Formula	Functional	Remark	φBn [eV]
AlGa₃N₄(010) [wurtzite (11-20)] covered by ErMg(100)	ML-r2SCAN+rVV10 with HSE06 band edges	this method failed a lab check; 4f levels left out	1.4
AlGaAs₂(112) [zincblende (110)] covered by tantalum monoboride (010)	ML-r2SCAN+rVV10 with HSE06 band edges	this method failed a lab check	0.9
Cu₂HgGeS₄(103) covered by platinum monogermanide (001)	ML-r2SCAN+rVV10 with HSE06 band edges	this method failed a lab check	0.3
calcium oxide (100) covered by yttrium dodecaboride (110), lattice match 2	ML-r2SCAN+rVV10 with HSE06 band edges	this method failed a lab check	1.5
Pbcn Mo2C(101) on P-4m2 AlInAs2(100) [zincblende (110)]	ML-r2SCAN+rVV10 with HSE06 band edges	this method failed a lab check	0.6
aluminum phosphide (110) covered by silicon ditelluride (0001)	ML-r2SCAN+rVV10 with HSE06 band edges	this method failed a lab check	0.9
lithium iodide (100) covered by VIr₃(100)	ML-r2SCAN+rVV10 with HSE06 band edges	this method failed a lab check	2.3
Pm-3m CoAl(111) on Pnma Sb2S3(100)	ML-r2SCAN+rVV10 with HSE06 band edges	this method failed a lab check	0.8
Cmcm YGe(010) on P21/c As2Se3(010)	ML-r2SCAN+rVV10 with HSE06 band edges	this method failed a lab check	1.1
I41md TaP(101) on I4/mmm RbAgO(101)	ML-r2SCAN+rVV10 with HSE06 band edges	this method failed a lab check	0.6
Pm-3m TmTl(100) on Pnma SrHfO3(010)	ML-r2SCAN+rVV10 with HSE06 band edges	this method failed a lab check; 4f levels left out	0.7
Fm-3m Ag(110) on P4/nmm PrOCl(001)	ML-r2SCAN+rVV10 with HSE06 band edges	this method failed a lab check; 4f levels left out	1.6